Neural-network predictions for known or invented materials.

AsGa3Pt3RhSr2 in P-4m2 / ML-DFT (r2SCAN) / intraband plasma frequency 3.98 eV
As2CsFeO9Pu in P-1 / ML-r2SCAN+U and HSE06 / static k value 10.1
glassy (SiO2)0.38(TiO2)0.38(PbO)0.24 / ML-r2SCAN+rVV10 (remark: a learned potential made the glass) / Young's modulus of elasticity 60 GPa
tetragonal MoO2(100) on a KAs(001) substrate / ML-r2SCAN+rVV10 with HSE06 band edges (remark: this method failed a lab check) / Schottky barrier Φn 1.27 eV
As2GaRh3 in P21/m, (102) surface plane / ML-DFT (r2SCAN) / γ_surf 1.30 J m⁻²
Mn2O4SeSr2 in Pnma / ML-r2SCAN+U / E_f -2.44 eV per atom
W(110) on TaN-ended Ta2N(−12−11) (ε-Fe2N structure) / ML-r2SCAN+rVV10 (remark: this method failed a lab check) / W_sep 4.94 J m⁻²
CsMoReO7 in Cmc21, (100) surface / ML-r2SCAN+U+rVV10 / ionization potential 7.09 eV
SrEuF4 in P21/m / ML-r2SCAN, quasi-harmonic to first order / direction-averaged linear expansion coefficient αL(300 K) computed with the r2SCAN functional 21.2 ppm/K
ordered SnSe0.75S0.25 in Cmmm / ML-DFT (r2SCAN) / intrinsic resistivity at 300 K 68 micro-ohm cm
Ba3Ge6Ni10PtTa in C2 / ML-DFT (r2SCAN) / intraband plasma frequency 2.58 eV
Ir(001)/rhombohedral trifluoride-structured AlF3(01−12) interface / ML-r2SCAN+rVV10 with HSE06 band edges / Schottky barrier Φn 2.75 eV
BiKO6Ti2 in Amm2, vacancy-mediated Ti self-diffusion, ion charge: 2, path: the easiest / ML-r2SCAN on a learned potential's paths / migration energy barrier 2.38 eV
BeGeLi2Te4 in I-4 / ML-r2SCAN+rVV10 / effective mass (holes) 0.51 m_0
MgSnSb2 in Pna21, Sn vacancy / ML-r2SCAN with HSE06 band edges (remark: further charges may be stable) / donor level (+/0) above Ev 0.09 eV
glassy Ga27Si6Te21Se46 / ML-hybrid DFT (HSE06) (remark: a learned potential made the glass) / estimated electronic gap not counting tail states 1.95 eV
ordered Sr0.5Ca0.5H2 in Pnma, (112) surface plane / ML-DFT (r2SCAN) / ionization potential 4.98 eV
B6Co20V3 in Fm-3m / ML-DFT (r2SCAN) / intraband plasma frequency 2.24 eV
AlN in P63mc, substitutional O on the N site (ON) / ML-hybrid DFT (HSE06) (remark: further charges may be stable) / donor level (+/0) above Ev 5.15 eV
AlLa2Zn7 in I-43m / ML-DFT (r2SCAN) / E_f -0.37 eV per atom
KO8Se3 in C2/c / ML-DFT (r2SCAN) / conduction-band effective mass 4.2 m_0
BaCeN2 in Cm / ML-DFT (r2SCAN) / static k value 53.5
monolayer ZrS3 on Bi(0001) / ML-r2SCAN+rVV10 with HSE06 band edges (remark: this method failed a lab check) / Schottky barrier Φn 0.10 eV
CuPd(110)/M′-fergusonite-structured YTaO4(010) interface / ML-r2SCAN+rVV10 with HSE06 band edges / Schottky barrier Φn 1.47 eV
Mg0.9375Cd0.0625S/In0.5Al0.1875Ga0.3125As heterojunction (substrate: Zn0.5625Cd0.4375S(001)) / ML-HSE06 + SOC (remark: this method failed a lab check) / conduction-band edge of In0.5Al0.1875Ga0.3125As above that of Cd0.0625Mg0.9375S -0.61 eV
ordered Hf0.5Zr1.5Rh in Pmna / ML-DFT (r2SCAN) / estimated band gap 0.00 eV
NaO2Re in P63/mmc, (0001) surface plane / ML-r2SCAN+rVV10 / ionization potential 1.91 eV
CsErLaO16P2V3 in P-1 / ML-r2SCAN+rVV10 / conduction-band effective mass 12.8 m_0
NaGaGe2P4 in Pc, (010) surface / ML-DFT (r2SCAN) / ionization potential 4.77 eV
AlF7Hf in P-1, at 300 K / ML-r2SCAN+rVV10 / isotopically pure lattice thermal conductivity 3.4 W/(m·K)
TiN(001)/Pd-terminated delafossite-structured PdCoO2(0001) interface / ML-r2SCAN+rVV10 (remark: this method failed a lab check) / W_sep 3.55 J m⁻²
Ba5Np2O13Zr2 in Pnma / ML-DFT (r2SCAN) / conduction-band effective mass 5.2 m_0